Estimates, from a fitted model

# ML-estimated static dielectric constant ε(0); ML-estimated formation energy [eV/atom]; ML-estimated bulk modulus [gigapascals]; ML-estimated high-frequency dielectric constant
DyInIr2O7: 14.9, -1.82, 200, 7.6
K2SnH21N3O21: 5.5, -0.94, 18.8, 2.25
Ba3NaTaO6: 20.8, -3.02, 85, 3.80
CaSn2(ScS4)2: 17.0, -1.43, 58, 6.6
NaLaH2Se2O9: 9.0, -1.67, 51, 2.91
YbTiNbO6: 27.2, -3.36, 164, 4.64
CeGd2Fe2O7: 27.3, -3.01, 151, 5.4
Na1.84Ag0.16MoO4: 7.0, -2.07, 48.3, 2.99